Machine-learning estimates for real and hypothetical materials (not calculations)

With ML-r2SCAN+rVV10, we obtain for a-As0.05Sb0.1Te0.45S0.4 (remark: a learned potential made the glass) a Young's modulus of 18 GPa.
With ML-r2SCAN+rVV10, we obtain for amorphous Zn35P20Se45 (remark: a learned potential made the glass) a Young's modulus of 38 GPa.
With ML-r2SCAN+rVV10, we obtain for a-La0.63Ga0.29Nb0.08O1.58 (remark: a learned potential made the glass) a Young's modulus of 82 GPa.
With ML-r2SCAN+rVV10, we obtain for amorphous Sn71Sr21Al8 oxide (remark: a learned potential made the glass) a Young's modulus of 104 GPa.
With ML-r2SCAN meta-GGA, we obtain for Fe0.72Cr0.04B0.17C0.07 metallic glass (remark: a learned potential made the glass; the modulus is about 15% above a fully relaxed glass's) a Young's modulus of 179 GPa.
Calculations on amorphous La66Ca34 oxide with ML-r2SCAN+rVV10 (remark: a learned potential made the glass) yield a Young's modulus of 71 GPa.
With ML-r2SCAN+rVV10, we obtain for amorphous Hf53Ta40Al7 oxide (remark: a learned potential made the glass) a Young's modulus of 125 GPa.
Calculations on a-Ga0.13Ge0.1Te0.77 with ML-r2SCAN+rVV10 (remark: a learned potential made the glass) yield a Young's modulus of 21 GPa.
Calculations on amorphous Al64Si29La7 oxynitride with 35% N with ML-r2SCAN+rVV10 (remark: a learned potential made the glass) yield a Young's modulus of 158 GPa.
Calculations on a-Ge0.57Ti0.22Zr0.15Nb0.06O2.03 with ML-r2SCAN+rVV10 (remark: a learned potential made the glass) yield a Young's modulus of 69 GPa.
Calculations on amorphous W48B34Fe18 with ML-r2SCAN meta-GGA (remark: a learned potential made the glass; the modulus is about 15% above a fully relaxed glass's) yield a Young's modulus of 269 GPa.
Calculations on Ni0.61Ti0.35Al0.04 metallic glass with ML-r2SCAN meta-GGA (remark: a learned potential made the glass; the modulus is about 15% above a fully relaxed glass's) yield a Young's modulus of 122 GPa.
Calculations on a-Sb0.11Te0.72Se0.17 with ML-r2SCAN+rVV10 (remark: a learned potential made the glass) yield a Young's modulus of 19 GPa.
With ML-r2SCAN+rVV10, we obtain for a-B–N–H (59 at.% B, 30 at.% N and 11 at.% H, density 2.461 g/cm³) (remark: a learned potential made the glass) a Young's modulus of 319 GPa.
Calculations on amorphous Ta65W18Se17 oxide with ML-r2SCAN+rVV10 (remark: a learned potential made the glass) yield a Young's modulus of 69 GPa.
With ML-r2SCAN+rVV10, we obtain for a-Ge0.19As0.4Te0.41 (remark: a learned potential made the glass) a Young's modulus of 23 GPa.
Calculations on a-Zn0.81In0.16Si0.03O1.11 with ML-r2SCAN+rVV10 (remark: a learned potential made the glass) yield a Young's modulus of 93 GPa.
Calculations on a-Hf0.59B0.21Sr0.2O1.695 with ML-r2SCAN+rVV10 (remark: a learned potential made the glass) yield a Young's modulus of 101 GPa.
With ML-r2SCAN+rVV10, we obtain for amorphous Al53Ta37Te10 oxide (remark: a learned potential made the glass) a Young's modulus of 107 GPa.
With ML-r2SCAN meta-GGA, we obtain for amorphous Fe60Co19B21 (remark: a learned potential made the glass; the modulus is about 15% above a fully relaxed glass's) a Young's modulus of 180 GPa.
With ML-r2SCAN+rVV10, we obtain for a-Hf0.92N0.08 (density 2.439 g/cm³) (remark: a learned potential made the glass) a Young's modulus of 106 GPa.
With ML-r2SCAN meta-GGA, we obtain for Fe0.77Co0.12B0.11 metallic glass (remark: a learned potential made the glass; the modulus is about 15% above a fully relaxed glass's) a Young's modulus of 158 GPa.
Calculations on a-Al0.91Ga0.09O1.5 with ML-r2SCAN+rVV10 (remark: a learned potential made the glass) yield a Young's modulus of 161 GPa.
Calculations on a-TiMgWOxNy (Ti:Mg:W = 63:19:18, O:N = 69:31) with ML-r2SCAN+rVV10 (remark: a learned potential made the glass) yield a Young's modulus of 132 GPa.
Calculations on amorphous Al47Si43Hf10 oxynitride with 46% N with ML-r2SCAN+rVV10 (remark: a learned potential made the glass) yield a Young's modulus of 174 GPa.
With ML-r2SCAN+rVV10, we obtain for amorphous Bi61Y39 oxide (remark: a learned potential made the glass) a Young's modulus of 57 GPa.
Calculations on a-Cu0.11P0.08Te0.74S0.07 with ML-r2SCAN+rVV10 (remark: a learned potential made the glass) yield a Young's modulus of 22 GPa.
With ML-r2SCAN meta-GGA, we obtain for amorphous Hf65Fe35 (remark: a learned potential made the glass; the modulus is about 15% above a fully relaxed glass's) a Young's modulus of 90 GPa.
With ML-r2SCAN+rVV10, we obtain for a-Zr0.64K0.28Hf0.08O1.58 (remark: a learned potential made the glass) a Young's modulus of 89 GPa.
Calculations on a-Ge0.25Te0.48S0.27 with ML-r2SCAN+rVV10 (remark: a learned potential made the glass) yield a Young's modulus of 19 GPa.
Calculations on amorphous Ge72Zr28 oxide with ML-r2SCAN+rVV10 (remark: a learned potential made the glass) yield a Young's modulus of 67 GPa.
With ML-r2SCAN meta-GGA, we obtain for amorphous Ta64Zn20B16 (remark: a learned potential made the glass; the modulus is about 15% above a fully relaxed glass's) a Young's modulus of 168 GPa.